In place of calculations or measurements, all entries below give a machine-learned model's estimate of what the named method would yield. Some random noise has been added.

We report the ML-estimated HSE06 defect-defect binding energy for an interstitial vanadium atom adjacent to an extra C atom between lattice sites in SiC (F-43m) (remark: all defects neutral) as about 2.2 eV.
Result for Sc2O3 with an interstitial Ag atom sitting right next to Ga at a site normally held by Sc, ML-estimated HSE06 level, binding energy (cost of moving the two defects far apart, all species neutral): about 1.6 eV.
ML-estimated r2SCAN+rVV10 predicts the relaxed work of separation (impurity left on the energetically preferred surface) for the Mo(110)/anti-anatase-type Mo2N(001) interface with P at 12.9 atoms per nm² (remark: this method has passed no lab check, and failed one on pairs that react) to be 2.5 J/m2.
Within the ML-estimated r2SCAN+rVV10 approximation, the film-substrate work of separation (including relaxation, with the impurity remaining on the surface where it is more stable) for Hf(0001) bonded to FeSi-type CoSi(001) with 6.3 atoms/nm² of N in between (remark: this method has passed no lab check, and failed one on pairs that react) takes the value 3.2 J/m².
ML-estimated HSE06 predicts the neutral-pair binding energy (positive when the pair is more stable than its separate neutral parts) for a single Na atom replacing Ge immediately neighbouring the Na_i defect in germanium to be 1.48 eV.
If ML-estimated r2SCAN is used for the interface between Ru(0001) and YF3(001) (β-YF3 structure) containing B at an areal density of 4.6 nm^-2 (remark: not checked against measurements), the resulting relaxed work of separation (impurity left on the energetically preferred surface) is 0.77 J/m2.
If ML-estimated r2SCAN is used for the S-on-Ge substitution at the interface of YSb (rock salt) on Ge(001) (remark: an idealized interface), the resulting dopant segregation energy (best interface site relative to the semiconductor interior, negative if the interface is preferred) is -2.6 eV.
For the In(101)-on-Hf-ended orthorhombic perovskite-type SrHfO3(101) interface carrying O at an areal density of 3.0 nm^-2 (remark: this method failed a lab check: a work of adhesion's change between two substrates), the work of adhesion (energy per area to part the interface into relaxed surfaces, leaving the impurity where the energy is lower) expected from ML-estimated r2SCAN+rVV10 is 1.29 J/m².
The ML-estimated r2SCAN functional places the interfacial work of separation (both surfaces relaxed, impurity retained by the one that binds it more strongly) for the Au(111)/YOF(0001) (rhombohedral oxyfluoride structure) stack with 10.1 F atoms per square nanometre between the layers (remark: not checked against measurements) at 0.9 J/m2.
Checked the ML-estimated HSE06 pair dissociation energy (energy needed to split the neutral pair into isolated neutral defects) for the Al interstitial next to interstitial Au in monoclinic ZrO2 and got 2.5 eV.
The segregation energy (negative when the best interface site is more stable than a site inside the semiconductor) that ML-estimated r2SCAN assigns to As at a site normally held by Si sitting between the Pb film and the Si(111) surface (remark: an idealized interface) is about -0.8 eV.
System: the nearest-neighbour pair of Al occupying one Ge site and an interstitial Ag atom in Ge; functional: ML-estimated HSE06; neutral binding energy (referenced to the two isolated neutral defects, positive if pairing is favoured): about 1.0 eV.
We consider H occupying one Ge site as a nearest neighbour of Co on the Ge sublattice in SiGe (F-43m) (remark: all defects neutral), for which the ML-estimated HSE06 defect-defect binding energy is 0.93 eV.
The ML-estimated r2SCAN value of the relaxed separation work for a layer of Ba(110) on a substrate of B-ended VB2(0001) (aluminium diboride structure) with 9.0 N atoms per square nanometre sandwiched between them (remark: not checked against measurements) is 1.9 J/m2.
